Throughout this document, values are a machine-learned model's estimates of what the named functional would produce, not calculations or measurements. Some random noise has been added.

The ML-r2SCAN data give the relaxed work of adhesion for Pb(001) on MnP-type NiSi(011) with Zr at an areal density of 11.1 nm^-2 between them (remark: not checked against measurements) as 2.0 J/m².
Based on ML-r2SCAN+rVV10, the interfacial work of separation (both surfaces relaxed, impurity retained by the one that binds it more strongly) for the TiN(001)/YF3(010) (β-YF3 structure) stack with an amount of H equivalent to 0.46 ML between the layers (remark: this method failed a lab check: a work of adhesion's change between two substrates) is estimated at 0.5 J/m².
For In(101) on HfSi(111) (FeB structure) with Cr at an areal density of 9.3 nm^-2 trapped beneath the film (remark: not checked against measurements), the relaxed separation energy per unit area expected from ML-r2SCAN is about 2.5 J/m2.
For reference, the ML-r2SCAN relaxed separation work (lower of the values for leaving the impurity on the film or on the substrate) for lithiophosphate-type Li3PO4(110) covered first with 13.0 Mn atoms per square nanometre and then with Sn(100) (remark: not checked against measurements) is 0.1 J/m2.
The ML-r2SCAN number for the relaxed separation work (lower of the values for leaving the impurity on the film or on the substrate) of a layer of W(110) on a substrate of C-ended W2C(110) (ζ-Fe2N structure) with H at an areal density of 4.4 nm^-2 sandwiched between them (remark: not checked against measurements) is about 3.23 J/m2.
